Surrogate-model predictions

orthorhombic perovskite NaMgF3(101) on pyrochlore La2Sn2O7(100) by ML-r2SCAN+rVV10 => work per unit area to separate the interface into two free surfaces 0.9 J/m²
CoO-ended delafossite-structured PtCoO2(01−11) covered by CuPd(110) by ML-r2SCAN+rVV10 (remark: this method has passed no lab check, and failed one on pairs that react) => reversible work per unit area to separate the interface into two free surfaces 2.5 J/m²
tetragonal Pd4Se(110) on FeB-type ZrGe(110) by ML-r2SCAN+rVV10 => work per unit area to separate the interface into two free surfaces 3.5 J/m²
tetragonal CuInSe2(101) on trirutile MgSb2O6(101) by ML-r2SCAN+rVV10 => work per unit area to separate the interface into two free surfaces 0.7 J/m²
orthorhombic Pt2Ge3(100) on full-Heusler Co2FeAl(111) by ML-r2SCAN+rVV10 => work per unit area to separate the interface into two free surfaces 3.8 J/m²
rhombohedral NaYS2(10-14) on cubic GaP(110) by ML-r2SCAN+rVV10 => work per unit area to separate the interface into two free surfaces 0.6 J/m²
rhombohedral Ni3C(01-12) on tetragonal Mo5Si3(110) by ML-r2SCAN+rVV10 => work per unit area to separate the interface into two free surfaces 4.8 J/m²
rhombohedral Bi4Se3(0001) on CsCl-type ErMg(100) by ML-r2SCAN+rVV10 => work per unit area to separate the interface into two free surfaces 3 J/m²
F-43m AlSb(110) on F-43m ZnS(110) by ML-r2SCAN+rVV10 => work per unit area to separate the interface into two free surfaces 0.5 J/m²
R-3m RbLuS2(0001) on P4/nmm BiOBr(001) by ML-r2SCAN+rVV10 => work per unit area to separate the interface into two free surfaces 0.3 J/m²
monoclinic TaSe3(001) on tetragonal ZrSiSe(001) by ML-r2SCAN+rVV10 => work per unit area to separate the interface into two free surfaces 0.3 J/m²
Fm-3m Pb(111) on Fm-3m TbTe(100) by ML-r2SCAN+rVV10 => work per unit area to separate the interface into two free surfaces 0.7 J/m²
cubic HoTl(100) on cubic BaO(100) by ML-r2SCAN+rVV10 (remark: this method failed a lab check: work of separation) => work per unit area to separate the interface into two free surfaces 1.8 J/m²
A15 Cr3Si(100) on fcc Cu(111) by ML-r2SCAN+rVV10 => work per unit area to separate the interface into two free surfaces 3.7 J/m²
P63/mmc Ti(0001) on I4/mmm TiAl3(101) by ML-r2SCAN+rVV10 => work per unit area to separate the interface into two free surfaces 4 J/m²
Im-3m Mo(100) on I-42m Ag2BaGeS4(001) by ML-r2SCAN+rVV10 (remark: this method failed a lab check: work of separation) => work per unit area to separate the interface into two free surfaces 2.6 J/m²
Fm-3m GdSb(100) on Pm-3m TbHg(111) by ML-r2SCAN+rVV10 => work per unit area to separate the interface into two free surfaces 1.9 J/m²
Cmcm HfTe5(010) on Fm-3m ThO2(111) by ML-r2SCAN+rVV10 (remark: this method failed a lab check: work of separation) => work per unit area to separate the interface into two free surfaces 0.3 J/m²
monoclinic TaON(100) on cubic CdF2(110) by ML-r2SCAN+rVV10 => work per unit area to separate the interface into two free surfaces 1.4 J/m²
tetragonal Sn(100) on rhombohedral Ba3Nb2O8(01-12) by ML-r2SCAN+rVV10 (remark: this method failed a lab check: work of separation) => work per unit area to separate the interface into two free surfaces 0.5 J/m²
Y(0001) on CeO2(110) (fluorite structure) by ML-r2SCAN+rVV10 (remark: this method failed a lab check: a work of adhesion's change between two substrates) => reversible work per unit area to separate the interface into two free surfaces 3.4 J/m²
orthorhombic Nb3B4(001) on orthorhombic Ag2BaSnSe4(010) by ML-r2SCAN+rVV10 (remark: this method failed a lab check: work of separation) => work per unit area to separate the interface into two free surfaces 2.2 J/m²
P42/mnm MoO2(001) on Cmmm CdUO4(010) by ML-r2SCAN+rVV10 (remark: this method failed a lab check: work of separation) => work per unit area to separate the interface into two free surfaces 1.5 J/m²
I4/mcm CoSn2(101) on P63/mmc Er(0001) by ML-r2SCAN+rVV10 => work per unit area to separate the interface into two free surfaces 2.8 J/m²
face-centered cubic Pt(100) on tetragonal PtS(001) by ML-r2SCAN+rVV10 (remark: this method failed a lab check: work of separation) => work per unit area to separate the interface into two free surfaces 2.3 J/m²
Mo-ended rhombohedral MoB2-structured MoB2(0001) covered by Ir(001) by ML-r2SCAN+rVV10 (remark: this method has passed no lab check, and failed one on pairs that react) => reversible work per unit area to separate the interface into two free surfaces 6.6 J/m²
andalusite-structured Al2SiO5(001) covered by Ir(001) by ML-r2SCAN+rVV10 (remark: this method failed a lab check: a work of adhesion's change between two substrates) => reversible work per unit area to separate the interface into two free surfaces 1.3 J/m²
P21/c PrCuS2(001) on P42/nmc HfO2(101) by ML-r2SCAN+rVV10 => work per unit area to separate the interface into two free surfaces 1 J/m²
D03 LaMg3(111) on rhombohedral NaInS2(10-14) by ML-r2SCAN+rVV10 (remark: this method failed a lab check: work of separation) => work per unit area to separate the interface into two free surfaces 1.8 J/m²
Im-3m K(100) on Fm-3m Ni(100) by ML-r2SCAN+rVV10 => work per unit area to separate the interface into two free surfaces 1.2 J/m²
tetragonal ZrS(001) on cubic ScS(100) by ML-r2SCAN+rVV10 => work per unit area to separate the interface into two free surfaces 1.2 J/m²
C2/m TiO(201) on P42/nmc HfO2(001) by ML-r2SCAN+rVV10 (remark: this method failed a lab check: work of separation) => work per unit area to separate the interface into two free surfaces 1.8 J/m²